Surrogate-model predictions

Q: What does estimated r2SCAN+rVV10 give for P63/mmc Pm(0001) on F-43m CdTe(111)A (remark: this method failed a lab check: work of separation)?
A: The W_sep is 1.86 J m-2.

Q: What does estimated r2SCAN+rVV10 give for hexagonal Ti2GaC(0001) deposited on rock-salt ThGe(100)?
A: The W_sep is 3 J m-2.